{"formula": "potassium tungsten sulfide K₂WS₄", "sg": "Pnma, #62", "case": "at 300 kelvin", "xc": "ML-r2SCAN+rVV10", "κ_L (isotopically pure) [W/m-K]": 0.48}
{"formula": "Ga₄Cd₈V₃NbO₂₄", "sg": "C2, #5", "case": "at 300 kelvin", "xc": "ML-DFT-r2SCAN", "κ_L (isotopically pure) [W/m-K]": 1.60}
{"formula": "Hf₈AgScSr₂Ba₄O₂₄", "sg": "Pm, #6", "case": "temperature: 300", "xc": "ML-DFT-r2SCAN", "Tr(κ_L)/3 of the isotopically pure material at 300 K (BTE, r2SCAN functional) [W/m-K]": 2.05}
{"formula": "Zn₂PN₃", "sg": "Imm2, #44", "case": "temperature: 300", "xc": "ML-DFT-r2SCAN", "Tr(κ_L)/3 of the isotopically pure material at 300 K (BTE, r2SCAN functional) [W/m-K]": 41}
{"formula": "MgHf(BO3)2", "sg": "R-3", "xc": "ML-DFT-r2SCAN", "Tr(κ_L)/3 of the isotopically pure material at 300 K (BTE, r2SCAN functional) [W/m-K]": 9.7}
{"formula": "ZnNiGe₂O₆", "sg": "R3̄, #148", "case": "at 300 kelvin", "xc": "ML-r2SCAN+U", "κ_L (isotopically pure) [W/m-K]": 11.3}
{"formula": "strontium calcium tin oxide Sr₃CaSn₄O₁₂", "sg": "P1̄, #2", "case": "at 300 kelvin", "xc": "ML-DFT-r2SCAN", "κ_L (isotopically pure) [W/m-K]": 4.8}
{"formula": "Ra3CaS4", "sg": "Cmmm", "case": "at 300 K", "xc": "ML-r2SCAN+rVV10", "κ_L (isotopically pure) [W/m-K]": 2.40}